Neural-network predictions for real and hypothetical materials.

[ML-r²SCAN] face-centered cubic palladium, dilute Ir dopant: solution energy E_sol (elemental solute reference) = 0.46 eV
[ML-r²SCAN] VZn9Cr3Ni15 (I4_1/amd, tetragonal): predicted Eg = 0.00 eV
[ML-r²SCAN] AlMo3N5 (P4/nmm, tetragonal): predicted Eg = 0.00 eV
[ML-r²SCAN with HSE06 band edges] Mo3Ga/6H-SiC(0001) contact (remark: this method failed a lab check): Ec − EF at the interface = 0.85 eV
[ML-r²SCAN with HSE06 band edges] strontium orthotitanate (Pnma, orthorhombic), Sr(i) defect, at the chemical potential limit most favorable to the defect (remark: further charges may be stable): ΔHf (EF = E_VBM + Eg/2) = -0.30 eV
[ML-HSE] amorphous As34S13Se20Te33 (remark: a learned potential made the glass): predicted E_gap (excl. tail states) = 1.71 eV
[ML-r²SCAN+rVV10] mercury sulfide (P3_221, trigonal), V(Hg) (q = 0) defect, mercury chemical potential at its upper limit: formation enthalpy = 2.16 eV
[ML-r²SCAN and HSE06] RaHf3V8O24 (P-1, triclinic): optical dielectric constant = 4.25
[ML-r²SCAN] UHf4N5 (R-3m, rhombohedral): modulus of rigidity = 158 GPa
[ML-r²SCAN+rVV10] La6TeP5F3 (P4mm, tetragonal): predicted Eg = 0.00 eV
[ML-r²SCAN] TiNiZn(11-20) surface (P-62m, hexagonal): work function = 4.15 eV
[ML-r²SCAN+rVV10] Tl2GdPt2S7 (C2/m, monoclinic): predicted Eg = 0.89 eV
[ML-r²SCAN] SrMgSc2SiGe3O13 (P-1, triclinic) (remark: without LO-TO splitting): top zone-centre optical mode = 964 1/cm
[ML-r²SCAN+rVV10 with HSE06 band edges] R-3m B(01-12)/Pnma BaCl2(001) junction: band offset VBM(B) − VBM(BaCl2) = 3.77 eV
[ML-r²SCAN] Y3Mg7Ni4 (C2/m, monoclinic): predicted Eg = 0.00 eV
[ML-r²SCAN] BaMg9Zn2 (I4_1/amd, tetragonal): E_form = -0.09 eV/atom
[ML-r²SCAN] SrYCuSe2S (P-3m1, trigonal), at 300 kelvin: lattice thermal conductivity without isotope scattering = 2.80 W m⁻¹ K⁻¹
[ML-r²SCAN and r²SCAN+rVV10] C15H17F2NO2 (P2_1, monoclinic): static dielectric constant = 3.62
[ML-r²SCAN+rVV10] 37Al2O3–37SiO2–26HfO2 glass (mol%) (remark: a learned potential made the glass): formation energy relative to the pure elements = -3.23 eV/atom
[ML-r²SCAN+rVV10] P-62m NaO(10-10) on a Pm-3m LaMg(111) substrate (remark: this method failed a lab check): W_sep = 4.10 J/m^2
[ML-r²SCAN+rVV10] CdLu2I2 (P-3m1): modulus of rigidity = 13.2 GPa
[ML-r²SCAN] crystalline Mo3SiN4/ZrO2 stack, with 4.5 interfacial O atoms per nm² (remark: a learned potential made the glass; this method failed a lab check): effective metal work function = 4.71 eV
[ML-r²SCAN with HSE06 band edges] Nb5Si3 on ZnTe(110) (remark: this method failed a lab check): Ec − EF at the interface = 1.04 eV
[ML-r²SCAN] Pt13O20 (P2_1/c, monoclinic): E_form = -0.57 eV/atom
[ML-r²SCAN] Ag3ScGeO5 (P21/c): electron band mass = 0.49 m₀
[ML-HSE] GaScO3 (C2/m), interstitial O (remark: further charges may be stable): (0/1+) level relative to the valence band maximum = 1.20 eV
[ML-r²SCAN] Hf3In3Sn (P4_2/n, tetragonal): direction-averaged coefficient of linear thermal expansion (CLTE) at 300 K = 11.3 ppm/°C
[ML-r²SCAN+rVV10] KHoGeSe3 (P2_1/m, monoclinic): electron band mass = 0.39 m₀
[ML-r²SCAN+rVV10] Ge22H18I4O4 (P-1, triclinic): mh* = 1.27 m₀
[ML-r²SCAN] SrMgCuScO3S(1 0 2) surface (P4/nmm, tetragonal): surface energy σ = 0.88 J/m^2
[ML-r²SCAN] Ta63As13Se24 glass (remark: a learned potential made the glass): zero-frequency dielectric constant = 18.7
[ML-HSE] NdBiO3 (P2_13, cubic): optical dielectric constant = 4.23